Calculated results with some random noise added

approximate HSE06 gives the fluorine-barium pair (Fᵢ–Ba_Hf) in monoclinic hafnium oxide (P2₁/c) (remark: Ba_Hf–F_i can rearrange into a lower defect; the host may rearrange around Ba_Hf(0); the host may rearrange around F_i(0); F_i can rearrange into a lower defect) an association energy (neutral defects, isolated defects minus complex) of 1.15 eV.